# Estimates from a network trained on simulations for known or invented materials (not calculations)

formula; theory; remark; Young's modulus [GPa]
amorphous nickel-zirconium-phosphorus (42 at.% Ni, 17 at.% Zr and 41 at.% P); ML-r²SCAN; "a learned potential made the glass; the modulus is about 15% above a fully relaxed glass's"; 132
amorphous Co38P26Fe22Ta14; ML-r²SCAN; "a learned potential made the glass; the modulus is about 15% above a fully relaxed glass's"; 173
a-In17.4Sn15.2Ga4.4O63; ML-r2SCAN+rVV10; a learned potential made the glass; 118
amorphous magnesium-boron-tellurium (2 at.% Mg, 11 at.% B and 87 at.% Te); ML-r²SCAN; "a learned potential made the glass; the modulus is about 15% above a fully relaxed glass's"; 19.8
amorphous Zn58Ga20In15Zr7 oxide; ML-r2SCAN+rVV10; a learned potential made the glass; 100
a-Si27.6B10Al2.4O32.4N27.6; ML-r2SCAN+rVV10; a learned potential made the glass; 130
niobium-titanium metallic glass (51 at.% Nb and 49 at.% Ti); ML-r²SCAN; "a learned potential made the glass; the modulus is about 15% above a fully relaxed glass's"; 86
a-Sn18.9Al7.7Si5.6Ga2.8O64.9; ML-r2SCAN+rVV10; a learned potential made the glass; 122
a-Zn20.8In12.8Al10.6O55.8; ML-r2SCAN+rVV10; a learned potential made the glass; 104
a-Zr14.7Hf12Si6.7O66.7; ML-r2SCAN+rVV10; a learned potential made the glass; 124
a-Zn27.1In9.3Si5.3Ga2.7O55.7; ML-r2SCAN+rVV10; a learned potential made the glass; 94
amorphous Si55K28Ag17 oxide; ML-r2SCAN+rVV10; a learned potential made the glass; 42.4
amorphous Ni65Al35 oxide; ML-r2SCAN+rVV10; a learned potential made the glass; 123
iridium-tungsten-magnesium metallic glass (55 at.% Ir, 38 at.% W and 7 at.% Mg); ML-r²SCAN; "a learned potential made the glass; the modulus is about 15% above a fully relaxed glass's"; 203
a-Si21.2La8.7Ti4.9O65.2; ML-r2SCAN+rVV10; a learned potential made the glass; 72
amorphous In70Al15Ga9Sn6 oxide; ML-r2SCAN+rVV10; a learned potential made the glass; 114
a-SiC:H (2 at.% Si, 95 at.% C and 3 at.% H, mass density 2.998 g cm⁻³); ML-r2SCAN+rVV10; a learned potential made the glass; 626
a-Hf20.8Ba13.6Zr3.4O62.1; ML-r2SCAN+rVV10; a learned potential made the glass; 81
amorphous germanium-arsenic-hydrogen (36 at.% Ge, 16 at.% As and 48 at.% H); ML-r2SCAN+rVV10; a learned potential made the glass; 48.9
a-Zr14.7Ti10.2La10.2O65; ML-r2SCAN+rVV10; a learned potential made the glass; 111
amorphous (HfO2)0.701(Al2O3)0.195(Ta2O5)0.104; ML-r2SCAN+rVV10; a learned potential made the glass; 144
amorphous W33S29Te25Se13; ML-r2SCAN+rVV10; a learned potential made the glass; 45.8
amorphous indium-tellurium-selenium (15 at.% In, 11 at.% Te and 74 at.% Se); ML-r2SCAN+rVV10; a learned potential made the glass; 19.5
amorphous As82In18 oxide; ML-r2SCAN+rVV10; a learned potential made the glass; 51.0
amorphous tin-tellurium-selenium (31 at.% Sn, 44 at.% Te and 25 at.% Se); ML-r2SCAN+rVV10; a learned potential made the glass; 22.7
a-B21Si20.2O32.3N26.4; ML-r2SCAN+rVV10; a learned potential made the glass; 96
aluminum-tungsten-tantalum metallic glass (40 at.% Al, 36 at.% W and 24 at.% Ta); ML-r²SCAN; "a learned potential made the glass; the modulus is about 15% above a fully relaxed glass's"; 179
amorphous tin-antimony-selenium (10 at.% Sn, 31 at.% Sb and 59 at.% Se); ML-r2SCAN+rVV10; a learned potential made the glass; 20.7
amorphous N38B37Hf25 oxide; ML-r2SCAN+rVV10; a learned potential made the glass; 59
a-Sn14.4Zn14Ga11.6O60.1; ML-r2SCAN+rVV10; a learned potential made the glass; 116
amorphous germanium-antimony-selenium-sulfur (19 at.% Ge, 33 at.% Sb, 19 at.% Se and 29 at.% S); ML-r2SCAN+rVV10; a learned potential made the glass; 24.2
amorphous Mg78H16C6 at 2.280 g/cm³; ML-r2SCAN+rVV10; a learned potential made the glass; 58